Surrogate-model predictions

| Compound | Symmetry | System | Method | Remark | Result |
|---|---|---|---|---|---|
| quartz-type GeO2 | - | Fe substituting for Ge next to Sc substituting for Ge | ML-predicted HSE06 | shallow levels aren't counted | energy of the -1/-2 transition above the valence band top 4.09 eV |
| 4H-SiC | - | complex of a molybdenum atom occupying a silicon site and a chromium interstitial | ML-HSE06 | shallow levels aren't counted | +3/+2 ionization level above the VBM 0.07 eV |
| GaN | - | Mn on interstitial sites in charge state +1, wurtzite | ML-estimated r2SCAN | - | long-range migration barrier 1.23 eV |
| cubic BN | - | yttrium on the boron site paired with a chromium atom at an interstitial site | ML-predicted HSE06 | - | fixed-charge binding energy (q = +1) 0.71 eV |
| wurtzite AlN | - | Ta substituting for Al paired with a Fe_i interstitial | ML-HSE06 | shallow levels aren't counted | transition level above valence band (+1/0) 4.19 eV |
| HfZrO4 | Pc | Br_O-C_i complex, an ordered alloy | surrogate HSE06 | - | complex binding energy with E_F at mid-gap -0.37 eV |
| beta-Ga2O3 | C2/m | complex of molybdenum replacing a gallium atom and rhenium at a gallium site | ML-estimated HSE06 | - | binding energy associated with Mo_Ga(0) + Re_Ga(+1) → Mo_Ga–Re_Ga(+1) 0.21 eV |
| hafnon, HfSiO4 | - | N interstitial [-1] | ML-estimated r2SCAN | - | long-range migration barrier 1.19 eV |
| 2H-WS2 | P63/mmc | one K atom in an interstitial position directly beside Cl at a site normally held by S | estimated HSE06 | - | binding energy of the complex formed via Cl_S(0) + K_i(+1) → Cl_S–K_i(+1) -0.04 eV |
| silicon | - | Zn on the Si sublattice as a nearest neighbour of the K_i defect | ML-estimated HSE06 | - | neutral binding energy 1.61 eV |
| α-Al2O3 | - | Mo on Al's site next to Zr on Al's site | ML-HSE06 | shallow levels aren't counted | energy of the -2/-3 transition above the valence band top 7.88 eV |
| 2H-WSe2 | - | C at an interstitial site next to O at an interstitial site | estimated HSE06 | - | binding energy (positive if they attract) (between neutral defects) 1.78 eV |
| β-Si3N4 | - | C on Si's site next to S on N's site | ML-HSE06 | - | binding energy associated with C_Si(-2) + S_N(+1) → C_Si–S_N(-1) 3.85 eV |
| bixbyite In2O3 | Ia-3 | P_O-V_In complex | estimated HSE06 | shallow levels aren't counted | +4/+2 level, VBM-referenced 1.72 eV |
| α-quartz SiO2 | - | first-neighbour pair formed by the O vacancy and the Na_i defect | estimated HSE06 | - | energy gain upon v_O(0) + Na_i(0) → v_O–Na_i(0) 1.35 eV |
| polar orthorhombic HfO2 | - | substitutional Ta on the Hf site immediately neighbouring a single Sc atom replacing Hf | ML-predicted HSE06 | shallow levels aren't counted | ε(-4/-5) − E_V 5.68 eV |
| rhombohedral LaAlO3 | - | Cu on Al's site next to Hf on Al's site | ML-HSE06 | - | binding energy (positive if they attract) (Cu_Al(-1) + Hf_Al(+1) → Cu_Al–Hf_Al(0)) 0.3 eV |
| wurtzite ZnO | P63mc | copper interstitial beside carbon on the oxygen site | ML-HSE06 | - | equilibrium binding energy at the conduction band's bottom 1.24 eV |
| hexagonal La2O3 | - | complex of Se in place of one O atom and interstitial O | surrogate HSE06 | shallow levels aren't counted | ε(0/-2) − E_V 2.49 eV |
| crystalline InGaZnO4, with Ga and Zn ordered in rows | - | Ca replacing an In atom next to substitutional P on the Zn sublattice | surrogate HSE06 | - | reaction energy gain for Ca_In(-1) + P_Zn(+1) → Ca_In–P_Zn(0) 0.5 eV |
| Ir | - | F_Ir with a neighbouring V_Ir, fcc | estimated r2SCAN | - | hopping barrier for long-range diffusion 1.52 eV |
| ceria (CeO2) | - | Fe at a site normally held by Ce and the Ga-on-O substitution on neighbouring sites | estimated HSE06 | - | reaction energy gain for Fe_Ce(-1) + Ga_O(0) → Fe_Ce–Ga_O(-1) 2.21 eV |
| monoclinic ZrO2 | - | complex of vanadium at an interstitial site and Ag substituting for Zr | surrogate HSE06 hybrid DFT | - | pairing energy (Ag(Zr) (q = -3) + vanadium(i) (q = +3) → (Ag(Zr)–vanadium(i)) (q = 0), positive = bound) 3.01 eV |
| cuprite Cu2O | - | Cu monovacancy as a nearest neighbour of one Ca atom in place of a host Cu atom | estimated HSE06 | - | binding energy associated with Ca_Cu(+1) + v_Cu(-1) → Ca_Cu–v_Cu(0) 1.33 eV |